Formula  Symmetry  Theory  Im ε_inter at ħω = 1.5 eV
MgZrAl2V2ZnCu  No. 129  ML-DFT (r2SCAN)  28.6